Calculated results with some random noise added

AlN [P63mc], C(N) diffusing via V(N) with charge +2, wurtzite by approximate HSE06 -> kinetic barrier to long-range diffusion (within the (0 0 1) plane) 2.82 eV
polar orthorhombic HfO2, Si occupying one Hf site as a nearest neighbour of the C_O substitutional defect by approximate HSE06 -> binding energy (attraction positive) for C_O(+2) + Si_Hf(0) → C_O–Si_Hf(+2) 2 eV
α-quartz SiO2, C_Si-V_O pair by approximate HSE06 (remark: C_Si–v_O(0) may not be converged; C_Si–v_O(0) has rearranged away from the named sites) -> binding energy when E_F lies at mid-gap 0.58 eV